Estimated by a model fitted to DFT

Compound & Functional & Remark & W$_{sep}$ [J m-2] \\
\hline
cubic TaIr$_{3}$(100) on a tetragonal Mo$_{3}$B$_{2}$(100) substrate & surrogate r²SCAN+rVV10 & - & 5.73 \\
F-43m InSb(100) on C2/c SnNb2O6(001) & surrogate r²SCAN+rVV10 & - & 0.45 \\
orthorhombic CaMnO$_{3}$(010) on a rhombohedral Ga$_{2}$O$_{3}$(01-12) substrate & surrogate r²SCAN+rVV10 & - & 2.86 \\
monoclinic CuAl(11-2) on a hexagonal Ni$_{3}$N(10-11) substrate & surrogate r²SCAN+rVV10 & - & 4.36 \\
trigonal Sb$_{2}$Te(0001) on a monoclinic NbSb$_{2}$(001) substrate & surrogate r²SCAN+rVV10 & - & 1.49 \\
P-3m1 Ba3MgNb2O9(11-20) on Fd-3m C(110) & surrogate r²SCAN+rVV10 & - & 1.7 \\
cubic Ag(100) on a cubic HoHg(100) substrate & surrogate r²SCAN+rVV10 & - & 2.32 \\
Bi(0001)/TiAl-terminated antiperovskite-type Ti$_{3}$AlN(001) interface & surrogate r²SCAN+rVV10 & this method has passed no lab check, and failed one on pairs that react & 1.13 \\
rhombohedral HgIn(10-14) on a tetragonal Ir$_{3}$Si(110) substrate & surrogate r²SCAN+rVV10 & - & 2.96 \\
trigonal PdTe$_{2}$(0001) on a tetragonal Ba$_{2}$HfS$_{4}$(001) substrate & surrogate r²SCAN+rVV10 & this method failed a lab check: work of separation & 0.44 \\
rhombohedral HgIn(10-14) on a cubic VN(100) substrate & surrogate r²SCAN+rVV10 & - & 0.97 \\
P21/c TaON(100) on P2/c YTaO4(001) & surrogate r²SCAN+rVV10 & - & 2.58 \\